To the reader: each result here is what a machine-learned model estimates the named functional would give, not a calculation or measurement. Some random noise has been added.

Going by ML-estimated HSE06, the pair dissociation energy (energy needed to split the neutral pair into isolated neutral defects) for the Pt_i defect directly beside a single Ag interstitial in SiGe, ordered as zinc blende (the real alloy is random) should be 1.31 eV.
Going by ML-estimated HSE06, the defect-pair binding energy for an extra B atom between lattice sites and the Mn_i defect in adjacent positions in the CdTe (F-43m) lattice (remark: all defects neutral) should be 3.12 eV.
The short answer is that the ML-estimated HSE06 pairwise binding energy for the nearest-neighbour configuration of an interstitial Au atom and an extra Mo atom between lattice sites in Ge (remark: all defects neutral) is about 1.0 eV.
For the binding energy of a defect pair in SiGe, ordered as zinc blende (the real alloy is random) with Ni on the Ge sublattice next to the Ge monovacancy (remark: all defects neutral), ML-estimated HSE06 yields -0.09 eV.
What does ML-estimated r2SCAN give for the relaxed separation energy per unit area of the Ru(0001)/β-silicon nitride-type Si3N4(10-10) interface with a sheet density of 9.1e14 Cl atoms per cm² (remark: not checked against measurements)? about 0.9 J/m2.
With the ML-estimated HSE06 functional, the defect binding energy (pair and separate parts all uncharged, positive means bound) for the Pd_Zn substitutional defect adjacent to the O-on-Se substitution in zinc-blende ZnSe works out to 0.5 eV.
With ML-estimated HSE06, the defect-defect binding energy for an extra Ru atom between lattice sites and Mo at an interstitial site side by side in HfSiO4 (I41/amd) (remark: all defects neutral) is about 1.3 eV.
Applied to a substitutional Te atom at the interface of Si(001) with an overlayer of YGa2 (remark: an idealized interface), ML-estimated r2SCAN gives the segregation energy as -2.0 eV.
